Estimated by a model fitted to DFT

{"formula": "Sn(101) on top of YbSi₂(112̄0)", "xc": "ML-predicted r2SCAN+rVV10", "work of separation [J/m²]": 1.14}